Estimates for ideal, clean interfaces

ML-estimated r2SCAN+rVV10 gives PrBr₃(10-10) on top of Te₄O₉(0001) a work of separation per unit area of 0.22 J m⁻².

ML-estimated r2SCAN+rVV10 gives Fm-3m YSe(100) on Pnma PtSi(011) a work of separation per unit area of 1.89 J m⁻².

ML-estimated r2SCAN+rVV10 predicts that TiGa₃(001) on top of HfS₂(0001) (remark: this method failed a lab check: work of separation) has a work of separation per unit area of 0.97 J m⁻².

ML-estimated r2SCAN+rVV10 predicts that HoHg(110) on top of Al(111) has a work of separation per unit area of 1.98 J m⁻².

ML-estimated r2SCAN+rVV10 predicts that AuI(001) on top of Ga₄GeO₈(001) has a work of separation per unit area of 0.29 J m⁻².

ML-estimated r2SCAN+rVV10 predicts that hexagonal NbN(10-10) on top of TiSb₂(101) has a work of separation per unit area of 1.33 J m⁻².

ML-estimated r2SCAN+rVV10 gives Li(100) on top of BaSiF₆(11-20) (remark: this method failed a lab check: work of separation) a work of separation per unit area of 0.69 J m⁻².

ML-estimated r2SCAN+rVV10 predicts that Ta₂Se₃(10-1) on top of LaOF(100) (remark: this method failed a lab check: work of separation) has a work of separation per unit area of 0.49 J m⁻².

ML-estimated r2SCAN+rVV10 gives BaGeF₆(10-10) on top of Cd₂GeAs₄(001) a work of separation per unit area of 0.4 J m⁻².

ML-estimated r2SCAN+rVV10 predicts that ZrTe(10-11) on top of Rb₂S₃(100) (remark: this method failed a lab check: work of separation) has a work of separation per unit area of 2.14 J m⁻².

ML-estimated r2SCAN+rVV10 gives Sr(111) on a MgO(110) substrate (remark: this method failed a lab check: a work of adhesion's change between two substrates) an interface separation energy of 1.48 J m⁻².

ML-estimated r2SCAN+rVV10 gives Cu₂ZnGeS₄(001) on top of RbAlF₄(001) a work of separation per unit area of 0.22 J m⁻².

ML-estimated r2SCAN+rVV10 predicts that Ni₃B(001) on top of Sr(10-11) has a work of separation per unit area of 2.82 J m⁻².

ML-estimated r2SCAN+rVV10 predicts that ZrTe₅(021) on top of WC(10-11) has a work of separation per unit area of 2 J m⁻².

ML-estimated r2SCAN+rVV10 predicts that Cr(110) on a NaF(110) substrate (remark: this method failed a lab check: a work of adhesion's change between two substrates) has an interface separation energy of 0.83 J m⁻².

ML-estimated r2SCAN+rVV10 gives MnIr(112) on top of YSi(010) a work of separation per unit area of 3.37 J m⁻².

ML-estimated r2SCAN+rVV10 gives YGe₃(010) on top of Ir₂P(110) a work of separation per unit area of 3.52 J m⁻².

ML-estimated r2SCAN+rVV10 predicts that Ti₅Si₃(0001) on top of SrH₂(001) (remark: this method failed a lab check: work of separation) has a work of separation per unit area of 1.74 J m⁻².

ML-estimated r2SCAN+rVV10 gives TiSi(210) on top of V₃Sn(100) a work of separation per unit area of 3.66 J m⁻².

ML-estimated r2SCAN+rVV10 predicts that Cu(111) on top of FeNi(100) has a work of separation per unit area of 3.67 J m⁻².

ML-estimated r2SCAN+rVV10 predicts that Cmcm Y3Ge4(001) on I41md NbAs(103) has a work of separation per unit area of 1.74 J m⁻².

ML-estimated r2SCAN+rVV10 predicts that Ag(001) on an Y-terminated YB₂(0001) substrate (remark: this method has passed no lab check, and failed one on pairs that react) has an interface separation energy of 2.44 J m⁻².

ML-estimated r2SCAN+rVV10 gives I4/mmm In(101) on Pnma CaH2(001) (remark: this method failed a lab check: work of separation) a work of separation per unit area of 0.67 J m⁻².

ML-estimated r2SCAN+rVV10 predicts that Pm-3m ZrRh3(100) on Pm-3m TbMg(100) has a work of separation per unit area of 4.45 J m⁻².